Approximate values from a learned model (not calculations).

| Compound | Space group | Case | Method | Migration barrier [eV] |
|---|---|---|---|---|
| cubic ordered Mg0.25Zn0.75S | P-43m | Zn vacancy diffusion, ion charge: 2, path: the easiest | ML-r2SCAN on a learned potential's paths | 1.09 |
| InAl7As8 | F-43m | As migration by the vacancy mechanism, charge: -3, path: the easiest | ML-r2SCAN+rVV10 on a learned potential's paths | 2.11 |
| tetragonal sodium chromium carbide NaCr4C4 | I4/m | C vacancy diffusion, path: the easiest | ML-r2SCAN on a learned potential's paths | 1.80 |
| tetragonal silver zinc indium selenide AgZn2InSe4 | I-42m | Ag vacancy diffusion, ion charge: 1, path: the easiest | ML-r2SCAN on a learned potential's paths | 1.34 |
| hexagonal silver niobium oxide Ag3Nb7O19 | P63/m | Nb vacancy diffusion, ion charge: 2, path: the easiest | ML-r2SCAN+rVV10 on a learned potential's paths | 2.30 |
| trigonal yttrium indium bismuth oxide YIn2Bi3O12 | P-31m | In vacancy diffusion, ion charge: 2, path: the easiest | ML-r2SCAN on a learned potential's paths | 2.55 |
| monoclinic F2Fe2O9Rb2Se3 | Cm | F hopping between interstitial positions, ion charge: -1, path: the easiest | ML-HSE06 on a learned potential's paths | 0.46 |
| monoclinic manganese diphosphide | C2/c | P hopping between interstitial positions, path: the easiest | ML-r2SCAN on a learned potential's paths | 0.73 |
| Sr5TaN5 | Pbcm | Sr migration by the vacancy mechanism, charge: 2, path: the easiest | ML-r2SCAN on a learned potential's paths | 1.01 |
| tetragonal potassium gallium selenide KGaSe2 | I-42d | K hopping between interstitial positions, ion charge: 1, path: the easiest | ML-HSE06 on a learned potential's paths | 0.07 |
| ZnN2 | P21/c | Zn migration by the interstitial mechanism, path: the easiest | ML-r2SCAN on a learned potential's paths | 0.37 |
| monoclinic BrF2Sb | P21/c | F hopping between interstitial positions, ion charge: -1, path: the easiest | ML-r2SCAN on a learned potential's paths | 0.22 |
| monoclinic cesium beryllium vanadium sulfide CsBeVS3 | C2/m | S hopping between interstitial positions, path: the easiest | ML-HSE06 on a learned potential's paths | 0.64 |
| AlF3 | P4/nmm | F migration by the vacancy mechanism, charge: 1, path: the easiest | ML-r2SCAN on a learned potential's paths | 0.44 |
| tetragonal AsI2NZn4 | I-4 | N vacancy diffusion, ion charge: -3, path: the easiest | ML-r2SCAN on a learned potential's paths | 1.73 |
| trigonal CdAl2Fe2 intermetallic | P-3m1 | Al hopping between interstitial positions, path: the easiest | ML-r2SCAN on a learned potential's paths | 0.62 |
| Sm3AgGeS7 | P63 | Ag migration by the interstitial mechanism, charge: 1, path: the easiest | ML-HSE06 on a learned potential's paths | 0.23 |
| orthorhombic niobium yttrium oxide NbYO4 | Pnna | Y vacancy diffusion, ion charge: 3, path: the easiest | ML-HSE06 on a learned potential's paths | 2.61 |
| orthorhombic europium nickel oxide Eu2NiO4 | Cmce | Ni vacancy diffusion, ion charge: 2, path: the easiest | ML-r2SCAN+U on a learned potential's paths | 2.62 |
| monoclinic AsGe2P3Zn2 | C2 | Zn hopping between interstitial positions, ion charge: 2, path: the easiest | ML-r2SCAN on a learned potential's paths | 0.41 |
| monoclinic Mg24Mn16S35Se5 | P21/c | Mg vacancy diffusion, ion charge: 2, path: the easiest | ML-HSE06 on a learned potential's paths | 1.21 |
| orthorhombic calcium metavanadate | Ama2 | Ca vacancy diffusion, ion charge: 2, path: the easiest | ML-r2SCAN on a learned potential's paths | 1.45 |
| orthorhombic AlBN2 | Pbcn | N vacancy diffusion, ion charge: -3, path: the easiest | ML-HSE06 on a learned potential's paths | 2.33 |
| tetragonal lanthanum iron carbide LaFeC2 | P41 | C vacancy diffusion, path: the easiest | ML-r2SCAN on a learned potential's paths | 1.91 |
| orthorhombic calcium vanadium oxide CaV2O4 | Cmcm | O hopping between interstitial positions, ion charge: -2, path: the easiest | ML-r2SCAN+U on a learned potential's paths | 0.40 |
| SrB2O4 | Cmcm | O migration by the interstitial mechanism, charge: -2, path: the easiest | ML-HSE06 on a learned potential's paths | 0.64 |
| monoclinic radium tin oxide Ra2SnO4 | P21/c | Ra vacancy diffusion, ion charge: 2, path: the easiest | ML-r2SCAN on a learned potential's paths | 1.40 |
| orthorhombic calcium titanium oxide Ca3TiO5 | Pnma | Ca hopping between interstitial positions, ion charge: 2, path: the easiest | ML-r2SCAN on a learned potential's paths | 0.39 |
| rhombohedral Cu4GeSe4 | R3m | Cu vacancy diffusion, path: the easiest | ML-r2SCAN on a learned potential's paths | 0.56 |
| Zn4GaTeS5 | P312 | Zn migration by the vacancy mechanism, charge: 2, path: the easiest | ML-r2SCAN+rVV10 on a learned potential's paths | 0.84 |
| Ba2Bi2O7 | Imma | Ba migration by the interstitial mechanism, charge: 2, path: the easiest | ML-HSE06 on a learned potential's paths | 0.58 |
| cubic yttrium niobium carbide YNb3C3 | Pm-3m | Y hopping between interstitial positions, path: the easiest | ML-r2SCAN on a learned potential's paths | 1.15 |